Estimates, from a fitted model

compound | ML-estimated volume per atom [Å³]
CaCuGe2.8Si1.2O10, 12.54
VRbP2S6, 23.8
Mn2Ga3Si3H3O14, 10.53
GdBrWO4, 17.87
Lu4Si2S3O7, 14.08
Pr4Ir2Se3, 24.5
OsCl6, 26.2
In0.9Fe0.1Sb, 29.9
SAsONF6, 14.69
Li2SrGa4Si4O16 (Iba2), 12.49
Lu6Ti2S7O6, 16.82
(NH4)2NaInCl6, 15.39
KNa2H6N3, 11.98
Ho2Zn6Si3 (P-62m), 17.35
Rb5Sb4, 42.8
Y4MnCl6 (Pbam), 25.8
Na2Ni3P0.4As1.6O10H2, 10.96
CsSrCO3F, 17.65
K0.9Ta1.1O3, 12.79
BaTi4Pt3O12, 11.44
AsAu6S5Br, 22.5
LaRb3O4, 21.3
Sr5CaZrTi2N8, 16.58
Ta0.02Nb1.98Te3O11 (P2_12_12), 15.07